| compound | space group | system | theory | remark | result |
|---|---|---|---|---|---|
| tetragonal Ba3SiO5(001)/cubic SrCl2(110) interface | - | - | ML-r²SCAN+rVV10 with HSE06 band edges | - | valence offset (film less substrate) 2.8 eV |
| RhGa in contact with AlAs(001) | - | - | ML-r²SCAN | - | interface energy 0.9 J/m² |
| Mg | P63/mmc | dilute Ga impurity | ML-r²SCAN | - | heat of solution from its element -0.3 eV |
| ZrHfO4 | P-4m2 | interstitial H (H_{i}), at the allowed chemical potentials that minimize its formation energy | ML-r²SCAN with HSE06 band edges | further charges may be stable | formation energy with Fermi level in mid gap 1.2 eV |
| Cu2Mg4La3 | C2/m | - | ML-r²SCAN | - | bulk modulus 40 GPa |
| In0.5Ga0.5As/In0.625Al0.3125Ga0.0625P on InP(001) | - | - | ML-HSE06 + spin-orbit coupling | this method failed a lab check | hole barrier from the first layer into the second 0.5 eV |
| CuPd(110) on LaInO3(010) (orthorhombic perovskite structure) | - | - | ML-r²SCAN+rVV10 with HSE06 band edges | - | electron barrier 2.4 eV |
| KNaTl8Cl10 | Pnma | - | ML-r²SCAN+rVV10 | - | hole mass 1.1 m_e |